Machine-learning estimates, not calculations

We ran estimated HSE06 on the C_Hf-Ca_Hf pair in monoclinic HfO2 (P21/c) and found that its binding energy, neutral complex from neutral partners is 1.67 eV.